# Output of a DFT surrogate for materials that may not exist (not calculations)

Task: estimate the ML-r2SCAN result for the dilute limit of Mn doping in Mg (I4/mmm).
Answer: solution energy referenced to the solute's elemental chemical potential 0.38 eV

Q: What does ML-HSE06 give for Mn2AuSe4 (Fd-3m)?
A: The estimated band gap Eg is 0.00 eV.

Q: What does an ML model of a learned potential give for glassy As0.36Te0.35S0.29?
A: The density is 4.42 g/cm^3.

Q: What does ML-r²SCAN+rVV10 give for the YbIn (111) (Pm-3m)/MoSi2 (110) (I4/mmm) interface (remark: this method failed a lab check)?
A: The interfacial work of separation is 2.36 J/m2.

Q: What does ML-r²SCAN+rVV10 with HSE06 band edges give for P63mc AlN(10-10) on R-3m Sb2Te3(0001)?
A: The valence band offset of AlN with respect to Sb2Te3 is -1.70 eV.

Task: estimate the ML-r2SCAN result for Zr2Hf3Co2 (C2/m).
Answer: heat of formation -0.15 eV atom⁻¹

Task: estimate the ML-r2SCAN result for the (010) surface of AlSeI (Pnnm).
Answer: ionization potential 6.47 eV

Task: estimate the ML-r2SCAN result for glassy aluminum strontium zirconium oxynitride (Sr/(Al+Sr+Zr) = 0.13, Zr/(Al+Sr+Zr) = 0.1, N/(N+O) = 0.06) (remark: a learned potential made the glass).
Answer: ε(0) 10.4